Estimates, from a fitted model

# ML-estimated electrical resistivity [microhm-centimetres]; ML-estimated bulk modulus [GPa]; ML-estimated energy of formation [eV/atom]
Co3W7 = 59, 320, 0.04
Ca2Sb5Au6 (space group I4/mmm) = 42.3, 65, -0.38
HgGe = 40.7, 46, 0.08
LuGeNb = 94, 120, -0.70
CaNi2Sn = 24.5, 80, -0.38
B2OPrV2 = 90, 170, -1.3
VPdO2 = 15.3, 180, -1.8
IrIn = 26.9, 180, -0.20
NiVSi3 = 87, 160, -0.41
Co5BiNi2 = 37.0, 150, 0.03
Hf0.8Zr0.2C (space group Fm-3m) = 35.9, 240, -1.1
TaPPt = 170, 240, -0.75
Ca2MgGa2 = 33.3, 40, -0.41
SrPdAl3 = 25.9, 73, -0.59
Nb3O = 62, 230, -1.1
MgB1.79C0.21 = 20.2, 140, -0.23
ZrPdSi = 194, 170, -1.0
EuFeGe3 = 112, 73, -0.46
Nb3CoO6 = 137, 190, -2.5
KAl0.98Ga0.02Ge = 367, 33, -0.30
NdZrTaNbC4 = 74, 210, -0.75
Mn2CoC = 143, 170, -0.10
LuAl2Os3 (space group P6/mmm) = 90, 200, -0.38
Fe3PtN (space group Pm-3m) = 118, 200, -0.19
CuPd5As = 19.9, 160, -0.29
ScAuSb = 62, 90, -0.76
Sc3GaB = 74, 90, -0.57
Ca2Ir2O7 = 321, 180, -1.8
B2CNbRh2 = 98, 270, -0.44
Dy2CrGa = 142, 69, -0.36
Hf2.1Nb2.9Si3 = 46.6, 170, -0.8
Zr12SiC7 = 63, 160, -0.9